However they are worded, all statements below give machine-learned estimates of the named method's results, not calculations or measurements. Some random noise has been added.

Applied to interstitial Nb at an interface site in the BaGe6/Si(110) stack (remark: an idealized interface), surrogate r2SCAN gives the segregation energy (negative when the best interface site is more stable than a site inside the semiconductor) as about -1.2 eV.
Checked the surrogate HSE06 binding energy (positive if they attract) (between neutral defects) for a zinc–zirconium defect pair (Zn(Ge)–Zr(i)) in diamond-cubic germanium (Fd-3m) and got about 2.0 eV.
Within the surrogate HSE06 approximation, the binding energy (positive if bound) for neutral pair from neutral constituents for H on As's site next to Mn on In's site in CuAu-I ordered InGaAs2 (P-4m2, an ordered alloy) takes the value 0.0 eV.
The short answer is that the surrogate HSE06 binding energy (positive if they attract) (between neutral defects) for an In-site vacancy next to interstitial Fe in zinc blende InP is 4.0 eV.
At the surrogate r2SCAN level, the segregation energy (final minus initial energy as the dopant leaves the semiconductor interior for the best interface site) for Ge on the Si sublattice at the junction of YIn3 (relaxed from COD 1539399) and Si(110) (remark: an idealized interface) is about -0.7 eV.
The segregation energy (energy change on moving the dopant from inside the semiconductor to its most stable interface site) for Zr at an interstitial site at the interface of Si(001) with an overlayer of amorphous Ga0.9Al0.1O1.5 (remark: an idealized interface; a learned potential made the glass), according to surrogate r2SCAN, is about -2.7 eV.
Density functional theory with surrogate HSE06 puts the pairing energy (positive if bound) for neutral defects for a tantalum–ruthenium defect pair (Ta$_{\mathrm{Ca}}$–Ru$_{\mathrm{i}}$) in fluorite calcium fluoride at 2.17 eV.
For the interface between TiAl(101) and Al-terminated 211 MAX-type Ti2AlN(0001) containing 0.57 ML of C (remark: this method has passed no lab check, and failed one on pairs that react), surrogate r2SCAN+rVV10 gives the relaxed work of adhesion as 2.9 J/m^2.
Entry for a defect pair of a substitutional Ta atom and a substitutional H atom (Ta_Ge–H_Ge) in α-germanium: surrogate HSE06 binding energy of the complex (neutral pair from neutral constituents, positive = bound) = 2.7 eV.
